Estimated by a model fitted to DFT

When the Cd_Hf–C_O complex in baddeleyite-type HfO2 is calculated with estimated HSE06 hybrid DFT (remark: shallow levels aren't counted), the (3-/4-) level relative to the valence band maximum is 3.81 eV.

We ran ML-estimated HSE06 hybrid DFT on Na on Al's site next to interstitial C in alpha-Al2O3 (R-3c) (remark: shallow levels aren't counted) and found that its (3-/4-) level relative to the valence band maximum is 6.23 eV.